At the ML-r2SCAN+rVV10 level, lead carbodiimide (Pnma, #62) shows a predicted gap slope with log volume of 1.1 eV.
At the ML-r2SCAN meta-GGA level, Ca3Y13Pt5Au15 (R3m) shows a lowest plasmon of 12 eV.
At the ML-r2SCAN+rVV10 level, AgCrW2O8 (C2/m) shows an elastic constant (C33) of 135 GPa.
According to ML-r2SCAN+U, Ba₃Ti₂O₇ (I4/mmm, #139) has a predicted least direct gap of 2.5 eV.
At the ML-r2SCAN+rVV10 level, In(101) on fluorite-structured PbF₂(111) (remark: this method failed a lab check) shows a work of adhesion (at most twice the metal's surface energy) of 0.42 J/m².
At the ML-r2SCAN meta-GGA level, Rh₈Pt (I4/mmm, #139) shows a highest plasma frequency of 8.0 eV.
At the ML-r2SCAN+rVV10 level, Sr5Te4Se (Immm) shows a Debye temperature of 226 K.
At the ML-r2SCAN+U+rVV10 shifted to the HSE06 gap level, RbK₂IrBr₆ (P1, #1) shows a predicted onset above band gap of 0.21 eV.
At the ML-r2SCAN+rVV10 level, C₇H₇BBr₂O₄ (Fm-3m, #225) shows a magnetic moment of 0.00 μB/atom.
At the ML-r2SCAN meta-GGA level, CsKMgF₄(100) surface (I4mm, #107) shows a tensile surface stress averaged over directions of 0.5 N/m.
According to ML-r2SCAN+rVV10, CuCd₂InTe₂Se₂ (P-6, #174) has a density of 5.8 g/cm³.
At the ML-r2SCAN meta-GGA level, PdNi₂Ag₄ (R-3m, #166) shows a rms Fermi velocity of 5.9 ×10⁵ m/s.
According to ML-r2SCAN meta-GGA, NbMo6Cr (Amm2) has an elastic constant (C12) of 141 GPa.
At the ML-r2SCAN meta-GGA level, BaPdIn₅ (P4/mmm, #123) shows a plasmonic quality −ε1/ε2 at 633 nm of 1.0.
According to ML-r2SCAN with HSE06 band edges, a vacancy on the titanium sublattice in CaGeTiO₅ (C2/c, #15) (under the most favorable growth conditions for the defect) (remark: further charges may be stable) has a formation energy with Fermi level at valence band top (charge -1) of 8.2 eV.
At the ML-r2SCAN meta-GGA level, BaCa₁₀Sn₂ (Fmmm, #69) shows a sunlight absorbed by an opaque piece of 42 %.
According to ML-r2SCAN+U, Rb₁₂Ti₃PbC₂O₁₈ (P2₁, #4) has a Young's modulus of 35 GPa.
According to ML-r2SCAN meta-GGA, La2NiGa3Al2 (P3m1) has a density of 5.9 g/cm³.
According to ML-r2SCAN meta-GGA, Li2SbPO2F6 (P1) has a reflectance below the gap of 0.043.
At the ML-r2SCAN meta-GGA level, PtCu₄Sn₅ (P4/mmm, #123) shows an absorption of a small sphere in water (700 to 1350 nm) of 2.5 μm²/μm³.
At the ML-HSE06 hybrid DFT level, MoRuPtAg (C2, #5) shows a predicted band gap with spin-orbit coupling of 0.0 eV.
According to ML-r2SCAN+rVV10, C₅H₁₂BrPO (P2₁/m, #11) has an electron mass (along c) of 1.4 m_e.
At the ML-r2SCAN meta-GGA level, CaAgAuSi₂ (I-4m2, #119) shows a states at Fermi level of 0.27 per eV per atom.
According to ML-r2SCAN+rVV10, As₅Ir₅Br₁₂Cl₁₈ (Pna2₁, #33) has a magnetic moment of 0.00 μB/atom.